Surrogate-model predictions

monoclinic HfO2, interstitial N beside substitutional Ca on the Hf sublattice
functional: estimated HSE06
pair binding energy (Ca_Hf(-2) + N_i(+3) → Ca_Hf–N_i(+1)): 2.37 eV

4H-SiC in P63mc, phosphorus atom occupying a silicon site beside a Ga_C substitution
functional: ML-predicted HSE06
binding energy of the pair in charge state +1: 0.83 eV